Estimated by a model fitted to DFT

Task: estimate the estimated HSE06 hybrid DFT result for a Te_As-Si_Ga pair in zinc-blende gallium monoarsenide (F-43m).
Answer: binding energy (positive if they attract) (Si_Ga(+1) + Te_As(+1) → Si_Ga–Te_As(+2)) -0.51 eV

Q: What does surrogate HSE06 hybrid DFT give for a Vac_N-Se_N pair in sinoite (disilicon dinitride oxide)?
A: The binding energy (positive if they attract) (Se_N(+1) + v_N(0) → Se_N–v_N(+1)) is 0.63 eV.

Task: estimate the ML-HSE06 hybrid DFT result for Cl on O's site next to interstitial vanadium (V, which isn't a vacancy) in theta-Al2O3 (C2/m).
Answer: binding energy (positive if they attract) (Cl_O(+1) + vanadium_i(+1) → Cl_O–vanadium_i(+2)) -0.47 eV

Task: estimate the ML-HSE06 hybrid DFT result for a Sc_Hf-N_O pair in monoclinic hafnium(IV) oxide (P2₁/c).
Answer: binding energy (positive if they attract) (N_O(+4) + Sc_Hf(-1) → N_O–Sc_Hf(+3)) 1.47 eV

Q: What does ML-predicted HSE06 hybrid DFT give for a Hᵢ-Sc_Hf pair in hafnium(IV) silicate (I4₁/amd)?
A: The binding energy (positive if they attract) (Fermi level at mid-gap) is 0.69 eV.

Q: What does surrogate HSE06 hybrid DFT give for a Vac_Zr-Ca_Hf pair in hafnium zirconate (Pc) (ordered alloy)?
A: The binding energy (positive if they attract) (Ca_Hf(-2) + v_Zr(-4) → Ca_Hf–v_Zr(-6)) is -0.86 eV.

Q: What does ML-predicted HSE06 hybrid DFT give for a Vac_Ga-Se_N pair in hexagonal gallium mononitride?
A: The binding energy (positive if they attract) (between neutral defects) is 4.5 eV.

Task: estimate the ML-predicted HSE06 hybrid DFT result for Ca on Zr's site next to interstitial O in monoclinic ZrO2 (P21/c).
Answer: binding energy (positive if they attract) (Ca_Zr(-2) + O_i(0) → Ca_Zr–O_i(-2)) 0.5 eV

Task: estimate the ML-HSE06 hybrid DFT result for Sn on Si's site next to interstitial N in alpha-quartz SiO2 (P3221).
Answer: binding energy (positive if they attract) (between neutral defects) 0.37 eV

Q: What does ML-estimated HSE06 hybrid DFT give for a Hᵢ-Fe_C pair in cubic diamond (carbon)?
A: The binding energy (positive if they attract) (Fermi level at mid-gap) is 1.65 eV.

Task: estimate the surrogate HSE06 hybrid DFT result for a Sb_Si-Cl_C pair in 3C-carborundum.
Answer: binding energy (positive if they attract) (between neutral defects) 0.53 eV

Q: What does surrogate HSE06 hybrid DFT give for an Oᵢ-In_Si pair in β-trisilicon tetranitride?
A: The binding energy (positive if they attract) (In_Si(0) + O_i(+1) → In_Si–O_i(+1)) is 0.79 eV.